Rough figures, taken from calculations and perturbed at random

Diffusion of interstitial phosphorus in garnet Y3Al5O12 (q=+5) was studied in approximate HSE, where its migration barrier (in all three dimensions) equals 3.16 eV.

Diffusion of interstitial molybdenum in β-gallia (q=+2, unpaired electrons: 2) was studied in approximate HSE (remark: In r2SCAN a form with the displaced host atom further from the guest, or the host further rearranged, lies up to 0.3 eV below the lowest compact form), where its migration barrier (along [0 1 0]) equals 1.05 eV.

Within approximate r²SCAN, diffusion of the Ag_Al-V_Al complex in fcc aluminum is found to have a migration barrier (in all three dimensions) of 1.15 eV.

Diffusion of the B_Y-V_Y complex in rhombohedral yttrium oxyfluoride (q=-3) was studied in approximate r²SCAN (remark: The lowest form's or the saddle's largest moves, in the smaller cell and then in HSE06, add up to over 0.8 Å, so HSE06's value is less sure), where its migration barrier (within the (0 0 1) plane) equals 3.07 eV.

Within approximate r²SCAN, Sb migration by the interstitial mechanism in GaP (F-43m) (zinc-blende, charge +1) is found to have a migration barrier (in all three dimensions) of 1.17 eV.

La migration by the vacancy mechanism in SnO2 (P42/mnm) (rutile, on Sn's site, paired with a vacancy of Sn, charge -5) was studied in approximate r²SCAN (remark: The guest and the vacancy have formal charges of one sign, so they may repel, and be kept together only by the definition), where its migration barrier (along [0 0 1]) equals 3.27 eV.

Within approximate r²SCAN, diffusion of the Bi_C-V_C complex in diamond-cubic carbon (q=-1) (remark: r2SCAN's barrier changed by -0.99 eV from the smaller supercell to the larger, so it may not be converged in the cell's size) is found to have a migration barrier (in all three dimensions) of 10.8 eV.

Within approximate r²SCAN, diffusion of interstitial indium in wurtzite beryllia (q=+3) (remark: In r2SCAN a form with the displaced host atom further from the guest, or the host further rearranged, lies up to 0.2 eV below the lowest compact form) is found to have a migration barrier (within the (0 0 1) plane) of 2.42 eV.

Diffusion of interstitial tungsten in diamond-cubic silicon (q=0) was studied in approximate r²SCAN (remark: At the highest saddle the closed shell isn't the lowest electronic state; If the spin changes on the way, to 2 unpaired electrons, the barrier in r2SCAN could be as low as 2.33 eV; If the spin changes on the way, to 2 unpaired electrons, the barrier in HSE06 could be as low as 2.27 eV; If the spin changes on the way, to 4 unpaired electrons, the barrier in r2SCAN in the smaller cell could be as low as 2.49 eV), where its migration barrier (in all three dimensions) equals 2.85 eV.

Ru migration by the interstitial mechanism in ZnS (F-43m) (zinc-blende, charge +2) was studied in approximate HSE (remark: If the spin changes on the way, to 2 unpaired electrons, the barrier in r2SCAN in the smaller cell could be as low as 1.80 eV; If the spin changes on the way, to 4 unpaired electrons, the barrier in r2SCAN could be as low as 1.71 eV; If the spin changes on the way, to 4 unpaired electrons, the barrier in HSE06 could be as low as 1.87 eV), where its migration barrier (in all three dimensions) equals 2.26 eV.

Diffusion of interstitial ruthenium in zinc-blende indium(III) phosphide (q=0, unpaired electrons: 2) was studied in approximate HSE, where its migration barrier (in all three dimensions) equals 0.35 eV.

Within approximate r²SCAN, diffusion of interstitial bromine in θ-aluminium oxide (q=+1) is found to have a migration barrier (along [0 1 0]) of 0.17 eV.

Be migration by the interstitial mechanism in AlAs (F-43m) (zinc-blende, charge +2) was studied in approximate HSE, where its migration barrier (in all three dimensions) equals 0.86 eV.

Within approximate HSE, Li migration by the interstitial mechanism in Cu2O (Pn-3m) (cuprite, charge +1) is found to have a migration barrier (in all three dimensions) of 0.01 eV.

Within approximate r²SCAN, diffusion of interstitial gold in zinc-blende boron arsenide (q=+1) is found to have a migration barrier (in all three dimensions) of 0.66 eV.

Within approximate r²SCAN, diffusion of interstitial manganese in diamond-cubic germanium (q=+2, unpaired electrons: 5) is found to have a migration barrier (in all three dimensions) of 1.11 eV.

Diffusion of interstitial palladium in bulk 2H-molybdenum(IV) sulfide (q=0) was studied in approximate r²SCAN, where its migration barrier (within the (0 0 1) plane) equals 1.23 eV.

Br migration by the interstitial mechanism in YF3 (Pnma) (orthorhombic, charge +1) was studied in approximate r²SCAN, where its migration barrier (along [0 1 0]) equals 1.57 eV.

Within approximate r²SCAN, diffusion of interstitial fluorine in wurtzite gallium(III) nitride (q=-1) is found to have a migration barrier (along [0 0 1]) of 2.63 eV.

Within approximate r²SCAN, Al migration by the interstitial mechanism in La2O3 (P-3m1) (hexagonal, charge +1) (remark: The lowest form's or the saddle's largest moves, in the smaller cell and then in HSE06, add up to over 0.8 Å, so HSE06's value is less sure) is found to have a migration barrier (within the (0 0 1) plane) of 1.74 eV.

Within approximate r²SCAN, diffusion of interstitial phosphorus in wurtzite zinc(II) oxide (q=+3) (remark: In r2SCAN a form with the displaced host atom further from the guest, or the host further rearranged, lies up to 0.3 eV below the lowest compact form; At the lowest form or the saddle a carrier is only weakly bound, and spreads over much of the supercell) is found to have a migration barrier (within the (0 0 1) plane) of 1.4 eV.

Within approximate HSE, diffusion of the N_O-V_O complex in tetragonal strontium titanium oxide (q=+1) (remark: The test that the top is a first-order saddle didn't settle) is found to have a migration barrier (in all three dimensions) of 1.39 eV.

Diffusion of interstitial fluorine in polar orthorhombic hafnium dioxide (q=-1) was studied in approximate r²SCAN, where its migration barrier (along [1 0 0]) equals 0.61 eV.

Within approximate r²SCAN, diffusion of interstitial hafnium in bixbyite yttrium(III) oxide (q=+4) (remark: r2SCAN's barrier changed by -0.49 eV from the smaller supercell to the larger, so it may not be converged in the cell's size; In r2SCAN a form with the displaced host atom further from the guest, or the host further rearranged, lies up to 0.4 eV below the lowest compact form) is found to have a migration barrier (in all three dimensions) of 1.89 eV.

Within approximate HSE, diffusion of interstitial antimony in hexagonal boron nitride (q=-1) (remark: The lowest form's or the saddle's largest moves, in the smaller cell and then in HSE06, add up to over 0.8 Å, so HSE06's value is less sure) is found to have a migration barrier (within the (0 0 1) plane) of 0.18 eV.

Within approximate r²SCAN, diffusion of the Re_Ti-V_Ti complex in hcp titanium is found to have a migration barrier (within the (0 0 1) plane) of 0.75 eV.

Diffusion of interstitial tantalum in rhombohedral lanthanum aluminum oxide (q=+5) was studied in approximate r²SCAN (remark: In r2SCAN a form with the displaced host atom further from the guest, or the host further rearranged, lies up to 0.7 eV below the lowest compact form), where its migration barrier (in all three dimensions) equals 4.12 eV.

Al migration by the interstitial mechanism in GeO2 (P3121) (α-quartz, charge +1) was studied in approximate HSE, where its migration barrier (in all three dimensions) equals 2.17 eV.

Diffusion of interstitial oxygen in rock-salt titanium monocarbide was studied in approximate r²SCAN, where its migration barrier (in all three dimensions) equals 4.2 eV.

Ag migration by the interstitial mechanism in TiO2 (I41/amd) (anatase, charge +2, unpaired electrons: 1) was studied in approximate r²SCAN, where its migration barrier (in all three dimensions) equals 0.5 eV.

Diffusion of interstitial zinc in ordered ferroelectric HZO (q=0) was studied in approximate r²SCAN, where its migration barrier (along [1 0 0]) equals 1.32 eV.

Diffusion of interstitial tin in 4H-silicon carbide (q=0) was studied in approximate r²SCAN (remark: r2SCAN's barrier changed by +0.55 eV from the smaller supercell to the larger, so it may not be converged in the cell's size), where its migration barrier (within the (0 0 1) plane) equals 2.56 eV.